Task: estimate the ML-r2SCAN result for CaLaPt$_8$B$_2$ (P6/mmm).
Answer: volume-normalised absorption cross-section of a small spherical particle in water over 400–700 nm 15.3 μm²/μm³

Q: What does ML-r2SCAN give for GeHfRhPd (C2/m)?
A: The volume-normalised absorption cross-section of a small spherical particle in water over 400–700 nm is 11.6 μm²/μm³.

Task: estimate the ML-r2SCAN result for Sc5Au2Si2 (Cmce).
Answer: volume-normalised absorption cross-section of a small spherical particle in water over 400–700 nm 19.8 μm²/μm³

Task: estimate the ML-r2SCAN result for BaSr$_3$Ag$_2$Bi$_8$Ir$_6$ (P$\bar{6}$m2).
Answer: volume-normalised absorption cross-section of a small spherical particle in water over 400–700 nm 17.2 μm²/μm³

Q: What does ML-r2SCAN give for Ca$_5$Ge$_2$Pt (Pbam)?
A: The volume-normalised absorption cross-section of a small spherical particle in water over 400–700 nm is 18.9 μm²/μm³.

Q: What does ML-r2SCAN give for MgRhTl (Pmma)?
A: The volume-normalised absorption cross-section of a small spherical particle in water over 400–700 nm is 20.6 μm²/μm³.

Q: What does ML-r2SCAN give for CaY$_3$Ir$_6$Ru$_2$ (Amm2)?
A: The volume-normalised absorption cross-section of a small spherical particle in water over 400–700 nm is 12.3 μm²/μm³.

Task: estimate the ML-r2SCAN result for TmTi31C32 (C2/m).
Answer: volume-normalised absorption cross-section of a small spherical particle in water over 400–700 nm 12.7 μm²/μm³

Q: What does ML-r2SCAN give for ScTiMg$_4$Al$_2$ (P4/mmm)?
A: The volume-normalised absorption cross-section of a small spherical particle in water over 400–700 nm is 15.5 μm²/μm³.

Task: estimate the ML-r2SCAN result for MgTi4Pd3 (P1).
Answer: volume-normalised absorption cross-section of a small spherical particle in water over 400–700 nm 16.2 μm²/μm³

Task: estimate the ML-r2SCAN result for Sc$_2$Zn$_2$In (P4/mbm).
Answer: volume-normalised absorption cross-section of a small spherical particle in water over 400–700 nm 18.7 μm²/μm³

Q: What does ML-r2SCAN give for Ti3InCO (P-3m1)?
A: The volume-normalised absorption cross-section of a small spherical particle in water over 400–700 nm is 17.1 μm²/μm³.